According to ML-r2SCAN, TlBe on Al2O3 (remark: a learned potential made the glass) has an unrelaxed work of adhesion of 1.14 J m⁻². According to ML-r2SCAN+rVV10, RbPbZnBr5 (C2/c) has a formation enthalpy of -1.26 eV/atom. According to ML-HSE06, PdAs2S4 (P3) has an estimated energy gap of 1.67 eV. According to ML-r2SCAN+rVV10, the ZrRh3(111)/BaZnO2(10-10) interface (remark: this method failed a lab check) has an interfacial work of separation of 2.28 J m⁻². According to ML-r2SCAN, KAg2Te2 (P-3m1) has an estimated energy gap of 0.00 eV. According to ML-r2SCAN with HSE06's shift, glassy In0.12Ge0.07Te0.81 (remark: a learned potential made the glass; this method failed a lab check) has an estimated optical band gap (Tauc) of 0.59 eV. At the ML-r2SCAN level, Ga4MnRu (P4/mmm) shows a bare plasma frequency ωpl of 3.75 eV. According to ML-r2SCAN, La2ZnTe2PdO9 (C2) has a bulk modulus B of 80 GPa. At the ML-r2SCAN+rVV10 level, TaS2/1L-α-In2Se3 (tetrahedral In down) shows a rigid work of separation of 0.25 J m⁻². At the ML-HSE06 level, InPO4 (Pnma) shows a static dielectric constant of 8.8. According to ML-PBEsol, Gd3Ga5S12 (Ia-3d) (remark: without LO-TO splitting) has a highest-frequency Γ mode without LO–TO splitting of 391 cm⁻¹. At the ML-r2SCAN level, PtCo2B4 (Immm) shows a bulk modulus B of 280 GPa.